Estimates for ideal, clean interfaces

* film of germanium dioxide (100) [P4<sub>2</sub>/mnm] on SrMg<sub>2</sub>As<sub>2</sub>(10-11) [P-3m1]: estimated r²SCAN+rVV10 work of separation per unit area 0.71 J m⁻²
* film of hafnium disulfide (0001) [P-3m1] on antimony triiodide (0001) [R-3]: estimated r²SCAN+rVV10 work of separation per unit area 0.2 J m⁻²
* film of manganese aluminum (001) [P4/mmm] on rhenium(0001) [P6<sub>3</sub>/mmc]: estimated r²SCAN+rVV10 work of separation per unit area 4.62 J m⁻²
* film of copper gallium diselenide (110) [I-42d] on SrN<sub>2</sub>O<sub>6</sub>(110) [Pa-3]: estimated r²SCAN+rVV10 work of separation per unit area 0.29 J m⁻²
* film of yttrium tetraboride (110) [P4/mbm] on zirconium trialuminide (001) [I4/mmm]: estimated r²SCAN+rVV10 work of separation per unit area 2.97 J m⁻²
* film of CaCd<sub>2</sub>Sb<sub>2</sub>(0001) [P-3m1] on silver copper sulfide (001) [Cmcm]: estimated r²SCAN+rVV10 work of separation per unit area 0.99 J m⁻²
* film of magnesium oxide (100) [Fm-3m] on lithium bromide (100) [Fm-3m]: estimated r²SCAN+rVV10 work of separation per unit area 0.35 J m⁻²
* Pmmn Ag3Sn(001) on P4/nmm CaHBr(001): estimated r²SCAN+rVV10 (remark: this method failed a lab check: work of separation) work of separation per unit area 0.27 J m⁻²
* film of AlGaN<sub>2</sub>(100) [Pmc2<sub>1</sub>] [wurtzite (11-20)] on sodium oxide (110) [Fm-3m]: estimated r²SCAN+rVV10 work of separation per unit area 1.3 J m⁻²
* film of platinum manganese (001) [P4/mmm] on sodium(110) [Im-3m]: estimated r²SCAN+rVV10 work of separation per unit area 1.75 J m⁻²
* film of cadmium selenide (0001)A [P6<sub>3</sub>mc] on Mg<sub>4</sub>Nb<sub>2</sub>O<sub>9</sub>(0001) [P-3c1]: estimated r²SCAN+rVV10 work of separation per unit area 0.63 J m⁻²
* film of tantalum monoboride (010) [Cmcm] on phosphorus(010) [Cmce]: estimated r²SCAN+rVV10 (remark: this method failed a lab check: work of separation) work of separation per unit area 2.76 J m⁻²